Estimated by a model fitted to DFT

With surrogate r2SCAN+rVV10, we obtain for a Td-WTe2(001)/orthorhombic CuTe(001) junction a work of separation W_sep of 0.27 J/m^2. Calculations on an orthorhombic GdAlO3(001)/rhombohedral RbLuO2(10-14) junction with surrogate r2SCAN+rVV10 yield a work of separation W_sep of 1.08 J/m^2. With surrogate r2SCAN+rVV10, we obtain for a rhombohedral RbLuS2(10-11)/half-Heusler YPtSb(110) junction a work of separation W_sep of 0.69 J/m^2. Calculations on a cubic CdSe(110)/cubic Mg3NF3(100) junction with surrogate r2SCAN+rVV10 yield a work of separation W_sep of 0.47 J/m^2. Calculations on a body-centered tetragonal In(101)/fcc Rh(100) junction with surrogate r2SCAN+rVV10 yield a work of separation W_sep of 3.55 J/m^2. With surrogate r2SCAN+rVV10, we obtain for a tetragonal FePd(001)/fcc Pd(111) junction a work of separation W_sep of 4.51 J/m^2. With surrogate r2SCAN+rVV10, we obtain for an orthorhombic CoGe2(110)/rock-salt InTe(110) junction a work of separation W_sep of 1.55 J/m^2. Calculations on Pm-3m Ni3Ge(110) on I-43d Bi4Si3O12(110) with surrogate r2SCAN+rVV10 (remark: this method failed a lab check: work of separation) yield a work of separation W_sep of 1.5 J/m^2. With surrogate r2SCAN+rVV10, we obtain for V-terminated V3Si(111) (A15 type) covered by Ga(010) (remark: this method has passed no lab check, and failed one on pairs that react) a work of separation W_sep of 3.73 J/m^2. Calculations on CoSi(001) (FeSi type) covered by Rh(001) with surrogate r2SCAN+rVV10 (remark: this method has passed no lab check, and failed one on pairs that react) yield a work of separation W_sep of 4.41 J/m^2. With surrogate r2SCAN+rVV10, we obtain for a cubic Fe(110)/tetragonal CuMnAs(100) junction a work of separation W_sep of 3.45 J/m^2. Calculations on Pmmn Cu3Sn(021) on Pnma Co2Si(101) with surrogate r2SCAN+rVV10 yield a work of separation W_sep of 3.23 J/m^2.